ML-r2SCAN meta-GGA gives the interface between V3Ir and InP(110) a γ_int of 1.0 J m⁻². ML-r2SCAN meta-GGA gives V2B3 on CdS(000-1) a γ_int of 1.5 J m⁻². ML-r2SCAN meta-GGA gives the interface between ErAu2 and CdS(10-10) a γ_int of -0.5 J m⁻². ML-r2SCAN meta-GGA gives YIr2 on Ge(110) a γ_int of 0.3 J m⁻². ML-r2SCAN meta-GGA gives the interface between Ca2N and Si(001) a γ_int of 0.0 J m⁻². ML-r2SCAN meta-GGA gives the interface between NbGa3 and Ge(111) a γ_int of 1.1 J m⁻². ML-r2SCAN meta-GGA gives the interface between PtSi and 4H-SiC(000-1) a γ_int of 1.3 J m⁻². ML-r2SCAN meta-GGA gives Hf on Ge(001) a γ_int of -0.9 J m⁻². ML-r2SCAN meta-GGA predicts that the interface between ScRu and Si(001), with Cl segregation has a γ_int of -0.8 J m⁻². ML-r2SCAN meta-GGA predicts that Ti2AlC on ZnS(001) has a γ_int of -0.9 J m⁻². ML-r2SCAN meta-GGA predicts that the interface between Sr5Ge3 and Ga2AsSb(001) has a γ_int of -0.7 J m⁻². ML-r2SCAN meta-GGA predicts that the interface between VNi2 and diamond(110) has a γ_int of 3.5 J m⁻². ML-r2SCAN meta-GGA predicts that SrSi on AlGaN2(000-1) has a γ_int of 1.0 J m⁻². ML-r2SCAN meta-GGA predicts that the interface between Mo3Ge and Si(111) has a γ_int of 0.9 J m⁻². ML-r2SCAN meta-GGA gives the interface between La5Si3 and SiGe(001) a γ_int of -0.2 J m⁻². ML-r2SCAN meta-GGA gives the interface between NiGe and 4H-SiC(0001) a γ_int of 1.7 J m⁻². ML-r2SCAN meta-GGA gives the interface between Sn and 6H-SiC(0001) a γ_int of 1.6 J m⁻². ML-r2SCAN meta-GGA gives the interface between AuAl2 and GaN(10-10) a γ_int of 0.8 J m⁻². ML-r2SCAN meta-GGA gives the interface between WGe2 and BAs(001) a γ_int of 1.3 J m⁻². ML-r2SCAN meta-GGA gives the interface between YCu5 and diamond(111) a γ_int of 3.0 J m⁻². ML-r2SCAN meta-GGA gives the interface between Cd and GaP(001) a γ_int of 0.7 J m⁻². ML-r2SCAN meta-GGA predicts that the interface between Nb2Se and AlGaN2(0001) has a γ_int of 0.7 J m⁻². ML-r2SCAN meta-GGA gives Ti2AlN on Ge(001) a γ_int of -0.3 J m⁻². ML-r2SCAN meta-GGA gives the interface between CuS and Ge(111) a γ_int of 0.2 J m⁻².